Mg$_{5}$Sr$_{2}$ [P2$_{1}$/c], neutral missing magnesium atom (VMg), Mg-rich; ML-r²SCAN; energy of formation: 0.7 eV
Ni$_{3}$Zr$_{2}$Lu [Immm]; ML-r²SCAN; predicted E$_{g}$: 0.0 eV
AuRh$_{3}$C$_{2}$N$_{4}$ [I$\bar{4}$m2]; ML-r²SCAN+rVV10; rigidity modulus: 44 GPa
In14Ag7Te30MoPd7 [I-42m]; ML-r²SCAN+rVV10; rigidity modulus: 13 GPa
amorphous B53La47 oxide; ML-r²SCAN (remark: a learned potential made the glass); static relative permittivity: 14
Hf$_{7}$SiO$_{16}$ [I$\bar{4}$m2]; ML-r²SCAN (remark: without LO-TO splitting); maximum zone-center phonon frequency (no LO-TO splitting): 839 cm⁻¹
non-crystalline Si–Sr–Y–O–N (18.5 at.% Si, 13.8 at.% Sr, 10.8 at.% Y, 37 at.% O and 19.9 at.% N); ML-r²SCAN (remark: a learned potential made the glass); form. energy: -2.6 eV atom⁻¹
LiSc [Fd-3m]; ML-r²SCAN; unscreened plasma frequency ω$_{p}$ from the r²SCAN functional: 3.2 eV
GaN/In0.125Al0.3125Ga0.5625N on Al0.75Ga0.25N(10−10); ML-HSE06 + SOC (remark: this method failed a lab check); ΔE$_{c}$ (In$_{0.125}$Al$_{0.3125}$Ga$_{0.5625}$N relative to GaN): -0.1 eV
Hf$_{2}$Al$_{5}$Sc$_{14}$N$_{12}$ [Pmma], (111) slab; ML-RPBE; adsorption energy of atomic carbon at the GGA-RPBE level: 1.5 eV
non-crystalline AlSnGeSe (atomic ratio Al:Sn:Ge:Se = 31:13:51:5); ML-r²SCAN+rVV10 (remark: a learned potential made the glass); energy of formation from the elements: -0.1 eV atom⁻¹
Rh$_{3}$Co$_{8}$Nb$_{4}$KO$_{26}$ [P2]; ML-HSE; ε$_{∞}$: 5.9
In$_{21}$Y$_{9}$La$_{2}$Te$_{12}$ [Amm2]; ML-r²SCAN; rigidity modulus: 25 GPa
Al$_{2}$CaO$_{4}$ [P2$_{1}$], silicon incorporated on the aluminum sublattice (SiAl); ML-HSE (remark: further charges may be stable); (+/0) defect level above the top of the valence band: 6.0 eV
ZrGa on a 4H-SiC(000$\bar{1}$) substrate; ML-r²SCAN with HSE06 band edges (remark: this method failed a lab check); n-SBH: 1.8 eV
Al0.1875Ga0.8125As0.375Sb0.625/In0.625Al0.375As on GaSb(001); ML-HSE06 + SOC (remark: this method failed a lab check); ΔE$_{c}$ (In$_{0.625}$Al$_{0.375}$As relative to Al$_{0.1875}$Ga$_{0.8125}$As$_{0.375}$Sb$_{0.625}$): -0.2 eV
K2Pd3HfSe6 [R-3m]; ML-r²SCAN; heat of formation: -1.0 eV atom⁻¹
SiGe (Ge content 90.625%)/In$_{0.25}$Al$_{0.25}$Ga$_{0.5}$P on Si$_{0.625}$Ge$_{0.375}$(110); ML-HSE06 + SOC (remark: this method failed a lab check); ΔE$_{c}$ (In$_{0.25}$Al$_{0.25}$Ga$_{0.5}$P relative to Si$_{0.09375}$Ge$_{0.90625}$): 0.2 eV
amorphous As18Ga22S14Se46; ML-r²SCAN+D3 (remark: a learned potential made the glass); form. energy: -0.3 eV atom⁻¹
TbTc2 [P63/mmc]; ML-r²SCAN; rigidity modulus: 22 GPa
La2Pd3AuSn4 [P-4m2]; ML-r²SCAN; bulk modulus B: 99 GPa
Al(100) (Fm$\bar{3}$m)/TiPtGe(100) (F$\bar{4}$3m) contact; ML-r²SCAN+rVV10 with HSE06 band edges (remark: this method failed a lab check); n-SBH: 0.9 eV
non-crystalline Sn–Ga–Al–O (16.5 at.% Sn, 15 at.% Ga, 5.1 at.% Al and 63.3 at.% O); ML-r²SCAN+rVV10 (remark: a learned potential made the glass); E-modulus: 134 GPa
PuTl$_{2}$Rb$_{3}$O$_{6}$ [C2/m], hydrogen interstitial (H$_{i}$); an ML model of the study of a defect (r²SCAN, against HSE06's band edges, with one trapped carrier's self-interaction removed) (remark: further charges may be stable); defect formation enthalpy at mid-gap E$_{F}$ under the growth conditions most favourable to the defect: 0.4 eV
IrO$_{2}$(110)–1L-Bi$_{2}$Se$_{3}$ interface; ML-r²SCAN+rVV10 with HSE06 band edges (remark: this method failed a lab check); n-SBH: -0.2 eV
CoBaGe [Ima2]; ML-r²SCAN+rVV10; bulk modulus B: 35 GPa
non-crystalline Si–Hf–O (21 at.% Si, 12.3 at.% Hf and 66.7 at.% O); ML-r²SCAN (remark: a learned potential made the glass); static relative permittivity: 7.2
Sc$_{2}$SrS$_{4}$ [Pnma], lithium incorporated on the strontium sublattice (LiSr), in the growth that favours it most; ML-r²SCAN with HSE06 band edges (remark: further charges may be stable); formation energy with the Fermi level at midgap: 0.3 eV
Cs₃ZnBr₅ [Pnma, No. 62]; ML-r²SCAN+rVV10 (remark: without LO-TO splitting); maximum zone-center phonon frequency (no LO-TO splitting): 226 cm⁻¹
RuSc$_{2}$Ni$_{2}$Li$_{5}$O$_{10}$ [C2], (210) slab; ML-r²SCAN+U; surface energy: 1.1 J/m^2
KTaO$_{3}$(100) (Pm$\bar{3}$m)/RuP$_{2}$(101) (Pnnm) heterointerface; ML-r²SCAN+rVV10 with HSE06 band edges; ΔE$_{v}$ (KTaO$_{3}$ relative to RuP$_{2}$): -2.8 eV
BeFe2Zr4O12 [P-1], neutral O vacancy, O-rich; ML-r²SCAN; energy of formation: 4.3 eV